Please note that all values here are machine-learned estimates of the indicated method's results, not actual calculations or measurements. Some random noise has been added.

The ML-predicted HSE06 value of the trap binding energy (last interstitial only, all species neutral, positive if trapped) for the vacancy-dopant cluster Te2V in diamond-cubic Ge (Fd-3m) after capturing titanium at an interstitial site is 2.1 eV.
[ML-predicted r2SCAN+rVV10] The work of separation for an interface holding 1.2e15 oxygen atoms per square centimetre between Cu (001) and W₅Si₃ (101) (remark: this method has passed no lab check, and failed one on pairs that react) is about 1.53 J m-2.
What does ML-predicted r2SCAN give for the interfacial segregation energy (energy at the preferred interface site, taking the semiconductor interior as zero) of a single tantalum interstitial in the interfacial region of Ru/Si (111) (remark: an idealized interface)? about -2.9 eV.
In the ML-predicted r2SCAN description of boron on the Si sublattice where Nb meets SiGe (110) (remark: an idealized interface), the solute segregation energy (energy with the dopant at its preferred interface site less that with it in the semiconductor) is -0.21 eV.
With exchange and correlation described by ML-predicted HSE06, the total binding energy (energy released on assembling the neutral cluster from isolated neutral defects) for a cluster of one Bi and two C substituted next to a vacancy in α-germanium is about 2.4 eV.
If ML-predicted r2SCAN is used for substitutional gallium on the Si site sitting between the amorphous Hf₀.₇Ga₀.₃O₁.₈₅ film and the SiGe₃ (001) surface (remark: an idealized interface; a learned potential made the glass), the resulting segregation energy (minimum dopant energy over interface sites minus its energy within the semiconductor) is 0.1 eV.
